Estimated by a model fitted to DFT

Formula  System  Method  Remark  Result
cubic In2O3  complex of Ga in place of one O atom and Mo on the In site  ML-predicted HSE06  shallow levels aren't counted  +1/0 level relative to the VBM 2.46 eV
rock-salt MgO  complex of Ti substituting for Mg and a Be atom at an interstitial site  ML-predicted HSE06  shallow levels aren't counted  transition level below conduction band (+4/+3) 4.29 eV